Estimates, from a fitted model

# ML-estimated bulk modulus [gigapascals]; ML-estimated volume per atom [Å³/atom]
monoclinic In<sub>2</sub>Co<sub>2</sub>O<sub>5</sub> (P2, monoclinic) is 161, 11.85
Rb<sub>0.9</sub>K<sub>2.1</sub>AlO<sub>3</sub> is 47.2, 17.96
VNO is 119, 11.26
SrCaNbFeO6 is 159, 12.16
Cs<sub>2</sub>ZnSe<sub>2</sub> is 18.6, 36.2
Ca<sub>2</sub>TiH<sub>2</sub>O<sub>5</sub> is 66, 11.72
Cd<sub>0.97</sub>Mn<sub>0.03</sub>Te is 41.5, 33.2
Fe0.306In0.714S is 47.9, 22.5